# ML estimates for possibly hypothetical materials

Within ML-r2SCAN with HSE06 band edges, a scandium-on-zinc substitution (Sc_Zn) in ZnCdS₂ [Pna2₁, orthorhombic] (remark: further charges may be stable) is found to have a transition level above valence band (0/-1) of 2.9 eV.
Within ML-HSE06, a titanium-on-aluminum substitution (Ti_Al) in Al₃GaO₆ [R3̄, rhombohedral] (remark: further charges may be stable) is found to have a transition level above valence band (0/-1) of 6.1 eV.
An antimony-on-germanium substitution (Sb_Ge) in MgGeO₃ [Pbca, orthorhombic] was studied in ML-HSE06 (remark: further charges may be stable), where its transition level above valence band (0/-1) equals 3.8 eV.
Within ML-HSE06, an aluminum-on-carbon substitution (Al_C) in Sc₄C₃ [I4̄3d, cubic] (remark: further charges may be stable) is found to have a transition level above valence band (0/-1) of 0.2 eV.